Estimated by a model fitted to DFT

We ran ML-r2SCAN+rVV10 on Pa-3 PdAs2(111) on Fm-3m Rb2O(111) (remark: this method failed a lab check: work of separation) and found that its separation work is 0.87 J/m2.
When cubic ScPt(110) grown on cubic Cu15Si4(110) is calculated with ML-r2SCAN+rVV10, the separation work is 3.07 J/m2.
We ran ML-r2SCAN+rVV10 on rhombohedral PdCoO2(0001) grown on trigonal SiO2(10-10) (remark: this method failed a lab check: work of separation) and found that its separation work is 3.33 J/m2.
When orthorhombic GeS(100) grown on cubic ZnSe(110) is calculated with ML-r2SCAN+rVV10, the separation work is 0.29 J/m2.
When cubic CsH(110) grown on tetragonal CuInSe2(101) is calculated with ML-r2SCAN+rVV10, the separation work is 0.74 J/m2.
When P63/m Nb3S4(10-10) on Pm-3n Mo3Ge(100) is calculated with ML-r2SCAN+rVV10, the separation work is 2.47 J/m2.
We ran ML-r2SCAN+rVV10 on a film of Rh(111) on CoSi(110) (remark: this method has passed no lab check, and failed one on pairs that react) and found that its ideal work of separation (W_sep) is 4.18 J/m2.
We ran ML-r2SCAN+rVV10 on P-3m1 AgScSe2(10-10) on R-3m TlErS2(0001) and found that its separation work is 0.42 J/m2.